Estimates, from a fitted model

Columns: ML-estimated index of refraction; ML-estimated bulk modulus [GPa]; ML-estimated Debye temperature [K]; ML-estimated formation enthalpy per atom [eV/atom]; ML-estimated melting point [kelvins]
KAg(CO)2: 1.80 29.6 242 -0.82 819
Rb2Mg2HgCl8: 1.62 20.1 179 -1.91 683
V(TeO4)F: 2.18 41.0 325 -1.95 835
Rb<sub>3</sub>Ta<sub>3</sub>Si<sub>2</sub>O<sub>13</sub>: 1.90 116 416 -2.95 1673
YbEuI3Cl2: 1.98 20.6 137 -2.08 915
Ge2SN2: 2.21 71 442 -0.29 1409
As<sub>0.2</sub>P<sub>0.8</sub>: 3.52 29.9 290 -0.04 891
Fe<sub>2</sub>(TeO<sub>4</sub>)<sub>3</sub>: 2.18 130 487 -1.29 1343
Na2Bi6SeO13: 2.20 52 239 -1.31 1077
RbPb2I5: 2.57 12.1 102 -0.86 708
Mg<sub>1.28</sub>Zn<sub>0.72</sub>SiO<sub>4</sub>: 1.69 136 636 -2.95 1862
Tl7Te3Cl19: 2.12 20.4 139 -0.89 734
Zn<sub>0.25</sub>Be<sub>0.75</sub>C<sub>2</sub>N<sub>2</sub>: 1.50 36.9 315 -0.06 678
Nd<sub>2</sub>Ir<sub>2</sub>S<sub>7</sub>: 3.52 108 313 -1.35 1715
Li6S2O8ClF: 1.48 45.4 462 -2.23 976
barium hexafluorophosphate: 1.32 18.4 237 -3.15 439
KSn<sub>2</sub>I<sub>5</sub>: 2.62 13.7 117 -0.78 617
K<sub>3</sub>MnPCO<sub>7</sub>: 1.56 49.6 371 -2.29 1129
AgBr<sub>0.85</sub>Cl<sub>0.15</sub>: 2.19 40.1 146 -0.52 694
K<sub>2</sub>Cu<sub>2</sub>Te<sub>3</sub>O<sub>12</sub>: 1.90 73 343 -1.30 1214
O<sub>11</sub>P<sub>4</sub>Rb<sub>2</sub>: 1.53 29.6 336 -2.47 928
I4/mmm CaRb<sub>2</sub>F<sub>4</sub>: 1.40 37.4 292 -3.48 1199
BiAl7O12: 1.92 180 649 -3.09 1768
CaGa<sub>4</sub>S<sub>0.14</sub>O<sub>6.86</sub>: 1.76 108 402 -2.47 1899